Estimated by a model fitted to DFT

formula & method & ideal work of separation (W_sep) [J m-2] \\
\hline
trigonal Mg3Sb2(0001) on cubic Rb2O(111) & estimated r2SCAN+rVV10 & 1.23 \\